Estimated by a model fitted to DFT

| Formula | Symmetry | Case | Functional | Remark | Result |
|---|---|---|---|---|---|
| ordered Hf0.5Zr0.5O2 | Pc, monoclinic | complex of copper at the hafnium position and silicon at the hafnium position (Cu_Hf–Si_Hf), ordered mixed crystal | ML-predicted HSE06 | shallow levels aren't counted | (1+/0) donor level below the conduction band 4.86 eV |
| beta-Ga2O3 | C2/m | interstitial Na next to interstitial O | surrogate HSE06 | shallow levels aren't counted | (1+/1-) transition level below the conduction band 1.52 eV |
| wurtzite GaN | P63mc | Mg on Ga's site next to interstitial Cu | ML-predicted HSE06 | shallow levels aren't counted | (1+/0) donor level below the conduction band 2 eV |
| rhombohedral LaAlO3 | - | complex of magnesium at the aluminum position and tantalum at the lanthanum position (Mg_Al–Ta_La) | ML-HSE06 | shallow levels aren't counted | (1-/2-) double acceptor level below the conduction band 0.13 eV |
| monoclinic HfO2 | P21/c, monoclinic | complex of phosphorus at the hafnium position and nitrogen in an interstitial position (P_Hf–N_i) | surrogate HSE06 | shallow levels aren't counted | (0/2-) transition level below the conduction band 2.34 eV |
| hexagonal La2O3 | P-3m1 | Mn on La's site next to Ni on La's site | estimated HSE06 | shallow levels aren't counted | (3-/4-) transition level below the conduction band 1.04 eV |
| bixbyite In2O3 | Ia-3, cubic | complex of an indium-site vacancy and an indium-site vacancy (V_In–V_In) | surrogate HSE06 | shallow levels aren't counted | (2+/1+) double donor level below the conduction band 2.01 eV |
| 4H-SiC | P63mc, hexagonal | complex of chlorine at the carbon position and scandium at the silicon position (Cl_C–Sc_Si) | ML-predicted HSE06 | shallow levels aren't counted | (1+/0) donor level below the conduction band 0.54 eV |